Estimated by a model fitted to DFT

- beta-Si3N4, As on Si's site next to Li on Si's site: ML-HSE06 binding energy, neutral complex from neutral partners 4.28 eV
- HfSiO4 [I41/amd], Ag atom occupying a Hf site next to a N interstitial: estimated HSE06 energy lowering upon pairing, Ag_Hf(-2) + N_i(+1) → Ag_Hf–N_i(-1) 3.19 eV
- polar orthorhombic HfO2, Te on O's site next to interstitial Cu: surrogate HSE06 binding energy of the -3 complex 0.94 eV
- rutile SnO2 [P42/mnm], interstitial F atom in the first coordination shell of one C atom in an interstitial position: surrogate HSE06 energy released by the reaction C_i(+2) + F_i(-1) → C_i–F_i(+1) 1.48 eV
- α-quartz SiO2, N interstitial and Zr at a site normally held by Si side by side: ML-estimated HSE06 binding energy of the complex formed via Zr_Si(0) + N_i(+1) → Zr_Si–N_i(+1) 0.49 eV
- sapphire (Al2O3), Li on the Al site next to a Sn_Al substitution: ML-estimated HSE06 pair binding energy at total charge 0 0.8 eV
- zinc-blende AlAs, F atom at an interstitial site beside Nb at an Al site: estimated HSE06 binding energy (positive if they attract) (Nb_Al(+1) + F_i(-1) → Nb_Al–F_i(0)) 0.75 eV
- wurtzite ZnO [P63mc], complex of an interstitial Cl atom and the S-on-O substitution at nearest-neighbour separation: ML-predicted HSE06 binding energy of the complex formed via S_O(0) + Cl_i(+1) → S_O–Cl_i(+1) 0.07 eV
- monoclinic ZrO2, first-neighbour pair formed by an extra Ni atom between lattice sites and Na at a site normally held by Zr: ML-HSE06 charge-conserving binding energy for Na_Zr(-3) + Ni_i(+1) → Na_Zr–Ni_i(-2) 1.43 eV
- ZnTe [F-43m], Br_Te-Cu_i pair: ML-estimated HSE06 pair binding energy at total charge 0 0.76 eV
- β-Ga2O3, nearest-neighbour configuration of the Sn-on-Ga substitution and Na on the Ga sublattice: ML-estimated HSE06 pair binding energy for a Fermi level at mid-gap 0.87 eV
- rock-salt MgO, Sc on Mg's site next to interstitial H: ML-estimated HSE06 pair binding energy at total charge +2 -0.45 eV
- zinc-blende GaP, interstitial K beside substitutional Br on the P sublattice: ML-estimated HSE06 binding energy for all-neutral constituents 0.19 eV
- CuAu-type InGaAs2, first-neighbour pair formed by the H_i defect and W at a site normally held by Ga, an ordered alloy: surrogate HSE06 energy released by the reaction W_Ga(+1) + H_i(+1) + 2 e⁻ → W_Ga–H_i(0) 0.16 eV
- molybdenite (MoS2) [P63/mmc], Ti on Mo's site next to interstitial K: ML-estimated HSE06 binding energy when E_F lies at the valence band's top 0.37 eV
- zinc-blende GaSb, nearest-neighbor pair of a Te atom occupying a Sb site and C on the Ga site: estimated HSE06 association energy for C_Ga(-1) + Te_Sb(+1) → C_Ga–Te_Sb(0) 0.77 eV
- silicon, one Co atom in an interstitial position and Fe at an interstitial site side by side: ML-HSE06 binding energy of the pair in charge state +1 0.28 eV
- 2H-WSe2, C_Se substitution next to Sn at a W site: ML-HSE06 binding energy at E_F = the conduction band's bottom -0.81 eV
- anatase TiO2, Cl on O's site next to Te on O's site: ML-estimated HSE06 binding energy of the +1 complex 0.1 eV
- germanium, nearest-neighbour configuration of one Zn atom in place of a host Ge atom and S occupying one Ge site: surrogate HSE06 binding energy of the 0 complex 1.73 eV
- zinc-blende SiGe, O at a site normally held by Si directly beside O at a site normally held by Si, an ordered alloy: estimated HSE06 association energy for O_Si(+1) + O_Si(+1) → O_Si–O_Si(+2) 1.1 eV
- HfZrO4 [Pc], Ag on Zr's site next to Cd on Hf's site, an ordered alloy: ML-HSE06 complex binding energy, Ag_Zr(-1) + Cd_Hf(-2) → Ag_Zr–Cd_Hf(-3) 0.2 eV
- 3C-SiC [F-43m], B_C-Ge_Si complex: estimated HSE06 binding energy at E_F = the valence band's top 0.19 eV
- bulk 2H-WS2, complex of a single Sr atom replacing W and a vacancy left by a missing W atom at nearest-neighbour separation: ML-estimated HSE06 E_B (neutral) 2.83 eV
- hexagonal GaN, Re_Ga substitution beside substitutional Cd on the Ga sublattice: ML-HSE06 binding energy associated with Cd_Ga(-1) + Re_Ga(+2) → Cd_Ga–Re_Ga(+1) 1.11 eV
- ceria (CeO2) [Fm-3m], first-neighbour pair formed by F on the O sublattice and interstitial H: ML-HSE06 complex binding energy, F_O(+1) + H_i(+1) → F_O–H_i(+2) 0.03 eV
- bulk hexagonal BN, As substituting for N adjacent to the In_B substitutional defect: estimated HSE06 neutral complex dissociation energy 0.37 eV
- Si2N2O [Cmc21], Ge on Si's site next to P on Si's site: ML-predicted HSE06 binding energy associated with Ge_Si(-2) + P_Si(-1) → Ge_Si–P_Si(-3) -0.47 eV
- zinc-blende GaAs, interstitial Fe as a nearest neighbour of a single Fe atom replacing Ga: ML-predicted HSE06 binding energy for all-neutral constituents 1 eV
- diamond, single Co interstitial in the first coordination shell of Se at a site normally held by C: ML-predicted HSE06 defect-pair binding energy for Se_C(+2) + Co_i(+1) → Se_C–Co_i(+3) -2.51 eV
- zinc-blende CdTe [F-43m], nearest-neighbour pair of a single P atom replacing Cd and Co at an interstitial site: estimated HSE06 binding energy at E_F = the conduction band's bottom 0.82 eV
- hexagonal La2O3 [P-3m1], B on La's site next to Sr on La's site: surrogate HSE06 binding energy (positive if they attract) (Fermi level at mid-gap) 0.21 eV